Properties predicted by machine learning (not calculations):

Within ML-r²SCAN+rVV10, rhombohedral SiAlGe₂Se₆ (R3, rhombohedral) is found to have a conduction-band density-of-states effective mass of 1.26 m0.

monoclinic C₁₄H₁₄N₂Rb₂O₅ (Pc, monoclinic) was studied in ML-r²SCAN+rVV10, where its conduction-band density-of-states effective mass equals 7.0 m0.